Output of a DFT surrogate for materials that may not exist

Formula; Space group; Theory; Remark; Result
amorphous Si₀.₅₂La₀.₃₁Ti₀.₁₇O₁.₄₈₃N₀.₂₄₁; -; ML-DFT-r2SCAN; a learned potential made the glass; formation energy -2.9 eV/atom
In₀.₁₈₇₅Ga₀.₈₁₂₅As₀.₀₆₂₅Sb₀.₉₃₇₅/Al₀.₄₃₇₅Ga₀.₅₆₂₅As₀.₀₆₂₅Sb₀.₉₃₇₅ heterostructure, strained to Al₀.₅₆₂₅Ga₀.₄₃₇₅Sb (001); -; ML-HSE06 with spin–orbit coupling; this method failed a lab check; hole barrier from the first layer into the second 0.2 eV
orthorhombic Y₆ZnSe₄(001); Cmcm, No. 63; ML-RPBE; -; adsorption energy of C by RPBE 1.8 eV
tetragonal Ga₂Ge₂As(001); I4₁/amd, No. 141; ML-DFT-r2SCAN; -; work function 4.8 eV
La12Cu5Zn; Cc; ML-DFT-r2SCAN; -; estimated band gap 0.0 eV
orthorhombic Al₂Ga₂HgS₅; Pmma, No. 51; ML-r2SCAN and r2SCAN+rVV10; -; static dielectric constant 10
amorphous Sb₁₉Ge₁₆Te₆₅; -; an ML model of a learned potential; -; density 5.8 g/cm³
monoclinic Ti₃V₂N₄; C2/m, No. 12; ML-DFT-r2SCAN; -; estimated band gap 0.0 eV
rhombohedral ScGe₂N₃F₂; R3m, No. 160; ML-r2SCAN+rVV10; -; bulk modulus 115 GPa
tetragonal Zr₅AuIn₄; P4/mmm, No. 123; ML-DFT-r2SCAN; -; plasma frequency 4.3 eV
amorphous SiO2/HfO2 with an oxide layer of 50% In and 50% Ce; -; ML-DFT-r2SCAN; "a learned potential made the glass; this method failed a lab check; the HfO2 is largely crystalline"; threshold shift -0.34 V
interface between Zn(0001) and polar orthorhombic hafnia-structured HfO₂(100); -; ML-r2SCAN+rVV10 with HSE06 band edges; -; electron barrier 1.4 eV